Surrogate-model predictions

{"formula": "trigonal La2O3(0001)/rhombohedral Ba2PCl(10-14)", "xc": "surrogate r2SCAN+rVV10", "ideal work of separation (W_sep) [J/m2]": 0.74}